Approximate values from a learned model for possibly hypothetical materials (not simulated directly).

Calculations on the (110) surface of tetragonal Ca4SiTe2 (space group I-42d) (from the bulk band edges) with ML-HSE06 yield an ionization energy of 3.79 eV. With ML-HSE06, we obtain for the (2-1-16) surface of rhombohedral BiCsO3 (space group R-3) (from the bulk band edges) an ionization energy of 6.65 eV. Calculations on the (001) surface of orthorhombic CdP14Sn (space group Pnma) (from the bulk band edges) with ML-HSE06 yield an ionization energy of 5.54 eV. Calculations on the (110) surface of tetragonal Cu2SiTe4Zn (space group I-42m) (from the bulk band edges) with ML-r2SCAN+rVV10 yield an ionization energy of 5.03 eV. With ML-HSE06, we obtain for the (010) surface of InB2Sb3 (space group Cc) (from the bulk band edges) an ionization energy of 4.53 eV. Calculations on the (101) surface of NaH2F3 (space group Pnma) (from the bulk band edges) with ML-HSE06 yield an ionization energy of 10.25 eV. Calculations on the (01-11) surface of Be27PoS26 (space group R3m) (from the bulk band edges) with ML-r²SCAN yield an ionization energy of 5.48 eV. With ML-HSE06, we obtain for the (010) surface of orthorhombic Ba(OH)2·H2O (space group Pmc21) (from the bulk band edges) an ionization energy of 6.53 eV. With ML-r²SCAN, we obtain for the (11-23) surface of rhombohedral Ge3Rh2Te3 (space group R-3) (from the bulk band edges) an ionization energy of 4.65 eV. Calculations on the (10-3) surface of monoclinic O4PSn (space group P21/c) (from the bulk band edges) with ML-HSE06 yield an ionization energy of 8.26 eV. With ML-HSE06, we obtain for the (10-10) surface of trigonal BaCa2O8Si2Zn (space group P-3) (from the bulk band edges) an ionization energy of 5.96 eV. Calculations on the (001) surface of RbAl(NH2)4 (space group P4/n) (from the bulk band edges) with ML-r2SCAN+rVV10 yield an ionization energy of 4.33 eV. Calculations on the (10-2) surface of monoclinic CeGeKS4 (space group P21) (from the bulk band edges) with ML-HSE06 yield an ionization energy of 5.23 eV. Calculations on the (10-10) surface of hexagonal In2S7Sn2 (space group P63/mcm) (from the bulk band edges) with ML-HSE06 yield an ionization energy of 6.80 eV. With ML-HSE06, we obtain for the (121) surface of orthorhombic CrMnO6Te2 (space group Pnma) (from the bulk band edges) an ionization energy of 6.12 eV. Calculations on the (001) surface of orthorhombic PoRaSe3 (space group Pnma) (from the bulk band edges) with ML-r2SCAN+rVV10 yield an ionization energy of 5.07 eV. Calculations on the (0001) surface of trigonal CoGe2La6S14 (space group P3) (from the bulk band edges) with ML-r2SCAN+rVV10 yield an ionization energy of 5.21 eV. Calculations on the (10-2) surface of triclinic C2CoLaO6 (space group P-1) (from the bulk band edges) with ML-r2SCAN+U yield an ionization energy of 5.90 eV. Calculations on the (001) surface of triclinic CoLi2O20P4Ti4 (space group P1) (from the bulk band edges) with ML-HSE06 yield an ionization energy of 7.56 eV. Calculations on the (110) surface of orthorhombic MgNiO9P2Ti (space group Pnma) (from the bulk band edges) with ML-r2SCAN+U yield an ionization energy of 7.94 eV. With ML-r²SCAN, we obtain for the (01-1) surface of triclinic CoFeO7P2 (space group P1) (from the bulk band edges) an ionization energy of 5.86 eV. With ML-r²SCAN, we obtain for the (101) surface of tetragonal BaBi2CdS5 (space group I4/mcm) (from the bulk band edges) an ionization energy of 5.52 eV. Calculations on the (1-10) surface of triclinic F4RbTi (space group P-1) (from the bulk band edges) with ML-r2SCAN+U yield an ionization energy of 4.28 eV. Calculations on the (001) surface of tetragonal AsCaLi (space group P4/nmm) (from the bulk band edges) with ML-HSE06 yield an ionization energy of 2.68 eV. With ML-HSE06, we obtain for the (130) surface of Bi3AlS6 (space group Cmc21) (from the bulk band edges) an ionization energy of 6.18 eV. Calculations on the (100) surface of tetragonal BeCd2Hg2Te5 (space group I-4m2) (from the bulk band edges) with ML-HSE06 yield an ionization energy of 5.35 eV. With ML-r2SCAN+U, we obtain for the (010) surface of orthorhombic NiO4Y2 (space group Cmce) (from the bulk band edges) an ionization energy of 4.32 eV. With ML-HSE06, we obtain for the (201) surface of tetragonal Ba2CaGe2OS6 (space group P-421m) (from the bulk band edges) an ionization energy of 6.57 eV. With ML-r²SCAN, we obtain for the (010) surface of orthorhombic Bi2O2Se (space group Pnnm) (from the bulk band edges) an ionization energy of 5.58 eV. With ML-r2SCAN+rVV10, we obtain for the (110) surface of tetragonal AlHg2NaTe4 (space group I-42m) (from the bulk band edges) an ionization energy of 5.36 eV. Calculations on the (11-20) surface of LiNbO3-type MnO3Sn (from the bulk band edges) with ML-HSE06 yield an ionization energy of 7.02 eV. Calculations on the (110) surface of orthorhombic AsCaCdPSr (space group Cmc21) (from the bulk band edges) with ML-HSE06 yield an ionization energy of 3.55 eV.